ML estimates for possibly hypothetical materials:

Calculations on a Ga2ZnSe2S2(1-11) slab (P1) with ML-r2SCAN meta-GGA yield an ionization potential of 6.17 eV.
Calculations on a Bi2S3(0001) slab (P-3m1) with ML-r²SCAN+rVV10 yield an ionization potential of 6.62 eV.